Machine-learning estimates for real and hypothetical materials.

[ML-r2SCAN] Nb3PtC (space group Cmcm): lowest plasmon frequency = 17.5 eV
[ML-r2SCAN] monoclinic RhY2 (space group C2/c, No. 15): lowest plasmon frequency = 12.0 eV
[ML-r2SCAN] tetragonal YPd3 (space group I4/mmm, No. 139): lowest plasmon frequency = 9.3 eV
[ML-r2SCAN] orthorhombic Hf2ScN (space group Pnna, No. 52): lowest plasmon frequency = 15.7 eV
[ML-r2SCAN] tetragonal Ba2MnAgC (space group P4/mmm, No. 123): lowest plasmon frequency = 8.5 eV
[ML-r2SCAN] Zr2Fe3Ir3 (space group Pm): lowest plasmon frequency = 14.9 eV
[ML-r2SCAN] monoclinic Mg5TaN4 (space group P2/c, No. 13): lowest plasmon frequency = 3.8 eV
[ML-r2SCAN] Mn4ZnAlN2 (space group Pm): lowest plasmon frequency = 14.1 eV
[ML-r2SCAN] orthorhombic ordered RuGa1.5Al1.5 (space group Pmmm, No. 47): lowest plasmon frequency = 18.6 eV
[ML-r2SCAN] orthorhombic Zn2CuAgPd2 (space group Immm, No. 71): lowest plasmon frequency = 10.1 eV
[ML-r2SCAN] Hf3Nb8Zn2In6Cu15 (space group I4/mmm): lowest plasmon frequency = 15.1 eV
[ML-r2SCAN] U6Cu8Si2P23Pd9 (space group C2): lowest plasmon frequency = 18.2 eV
[ML-r2SCAN] Hf5Si2Te (space group I4/mcm): lowest plasmon frequency = 18.7 eV
[ML-r2SCAN] PdPt5Sn2 (space group Pbam): lowest plasmon frequency = 21.0 eV
[ML-r2SCAN] tetragonal Y2NiPt4Zn3 (space group P-4m2, No. 115): lowest plasmon frequency = 12.3 eV
[ML-r2SCAN] orthorhombic Ba2Ag (space group Aem2, No. 39): lowest plasmon frequency = 6.6 eV